Q: What does ML-r2SCAN give for Y₄Bi₃S (I4/mmm, #139)?
A: The ω_p is 3.19 eV.

Q: What does ML-r2SCAN give for Zr₂Ti₅NbCo₂ (P4/mbm, #127)?
A: The ω_p is 2.65 eV.

Task: estimate the ML-r2SCAN result for Mg3Al2Ga4Ni6Ge9 (Fmmm).
Answer: ω_p 4.14 eV

Q: What does ML-r2SCAN give for ZnPd₂Pt₂₁ (Fm3̄m, #225)?
A: The ω_p is 6.19 eV.

Task: estimate the ML-r2SCAN result for ordered Mn₂Ga₀.₅Al₀.₅ (F4̄3m, #216).
Answer: ω_p 2.72 eV

Task: estimate the ML-r2SCAN result for VZrN₂ (I4₁/amd, #141).
Answer: ħω_p (r²SCAN) 3.71 eV

Q: What does ML-r2SCAN give for SrYAu₂ (Pm3̄m, #221)?
A: The ω_p is 5.61 eV.

Q: What does ML-r²SCAN+rVV10 give for Ag4Sn3Rh9Se28 (Pca21)?
A: The ω_p is 1.38 eV.

Task: estimate the ML-r2SCAN result for Ag₂AlO₂ (P3̄m1, #164).
Answer: ω_p 4.33 eV

Task: estimate the ML-r²SCAN+rVV10 result for BaAlCoSe₃ (Cmcm, #63).
Answer: ω_p 0.86 eV

Task: estimate the ML-r2SCAN result for La₃Sc₄Ni₁₁Pt₁₈ (P4₁2₁2, #92).
Answer: ω_p 2.56 eV

Task: estimate the ML-r2SCAN result for Y6Pd2O (P21/c).
Answer: ω_p 1.57 eV

Q: What does ML-r2SCAN give for ScZr₂InB (P4/mmm, #123)?
A: The ω_p is 2.93 eV.

Q: What does ML-r2SCAN give for Li₂₁La₁₂Ni₇Ag₁₆ (P2, #3)?
A: The ω_p is 2.17 eV.

Task: estimate the ML-r2SCAN result for Ni₅Sb (P3̄, #147).
Answer: ω_p 3.53 eV

Q: What does ML-r2SCAN give for Fe6NbPd (Cmmm)?
A: The ω_p is 3.93 eV.